Surrogate-model predictions

According to ML-estimated r²SCAN+rVV10, rock-salt ErAs(100)/tetragonal Th$_2$N$_2$Te(102) (remark: this method failed a lab check: work of separation) has a work per unit area to separate the interface into two free surfaces of 0.98 J m⁻².

At the ML-estimated r²SCAN+rVV10 level, cubic ZrMo$_2$(110)/fcc Rh(111) shows a work per unit area to separate the interface into two free surfaces of 5.38 J m⁻².

According to ML-estimated r²SCAN+rVV10, TiSi$_2$(021) [Cmcm]/tetragonal TiGa$_3$(112) has a work per unit area to separate the interface into two free surfaces of 2.34 J m⁻².

According to ML-estimated r²SCAN+rVV10, tetragonal Sr$_4$P$_2$O(001)/monoclinic LuNbO$_4$(110) has a work per unit area to separate the interface into two free surfaces of 1.48 J m⁻².

At the ML-estimated r²SCAN+rVV10 level, bcc Ra(110)/orthorhombic BeSiN$_2$(010) (remark: this method failed a lab check: work of separation) shows a work per unit area to separate the interface into two free surfaces of 1.44 J m⁻².

At the ML-estimated r²SCAN+rVV10 level, AlB2-type YSi$_2$(10$\bar{1}$1)/fcc Ag(100) shows a work per unit area to separate the interface into two free surfaces of 1.68 J m⁻².

According to ML-estimated r²SCAN+rVV10, trigonal Ta$_2$C(10$\bar{1}$0)/FeB-type ZrGe(001) has a work per unit area to separate the interface into two free surfaces of 3.91 J m⁻².

At the ML-estimated r²SCAN+rVV10 level, hexagonal LiPd(10$\bar{1}$1)/α-B$_6$O(0001) (remark: this method failed a lab check: work of separation) shows a work per unit area to separate the interface into two free surfaces of 3.25 J m⁻².

At the ML-estimated r²SCAN+rVV10 level, Cu(001) deposited on MgF$_2$(100) (remark: this method failed a lab check: a work of adhesion's change between two substrates) shows a reversible work per unit area to separate the interface into two free surfaces of 0.36 J m⁻².

At the ML-estimated r²SCAN+rVV10 level, Cmc21 BaMgF4(010) on Cmc21 K2S3(100) shows a work per unit area to separate the interface into two free surfaces of 0.37 J m⁻².

According to ML-estimated r²SCAN+rVV10, tetragonal FePt(100)/cubic AlP(100) (remark: this method failed a lab check: work of separation) has a work per unit area to separate the interface into two free surfaces of 2.49 J m⁻².

At the ML-estimated r²SCAN+rVV10 level, Pm-3m YAg(111) on Im-3m V(100) shows a work per unit area to separate the interface into two free surfaces of 2.76 J m⁻².